Machine-learning estimates for materials that may not exist:

* amorphous B73Si15Nb12 oxynitride with 81% N: ML-r²SCAN with HSE06's shift (remark: a learned potential made the glass; this method failed a lab check) estimated Tauc gap 3.37 eV